| Formula | Symmetry | System | Functional | Surface energy [J/m2] |
|---|---|---|---|---|
| Al1 Sc1 Tc4 | P63mc, hexagonal | (20-21) slab | ML-r2SCAN | 2.44 |
| Sc3AgSn | Cmcm | (011) surface | ML-PBEsol | 1.28 |
| Cd1 Mg1 Sb2 | P212121, orthorhombic | (010) slab | ML-r2SCAN | 0.43 |
| Cs5 Rb19 Te12 | P-62m, hexagonal | (30-31) slab | ML-r2SCAN | 0.23 |